Estimated by a model fitted to DFT

crystal, space group, case, theory, remark, result
m-HfO2, -, Nb_{Hf}–Nb_{Hf} complex, surrogate HSE06, shallow levels aren't counted, double donor level (2+/+) above Ev 3.51 eV
alpha-Al2O3, R-3c, vacancy of O next to interstitial Fe, ML-estimated HSE06, shallow levels aren't counted, double acceptor level (-/2-) above Ev 7.53 eV
4H-SiC, -, O_{i}–Sc_{Si} complex, ML-estimated HSE06, -, E_bind for neutral defects (> 0 is attractive) 1.33 eV
monoclinic ZrO2, P21/c, Ta on Zr's site next to interstitial Ni, ML-predicted HSE06, shallow levels aren't counted, donor level (+/0) above Ev 4.45 eV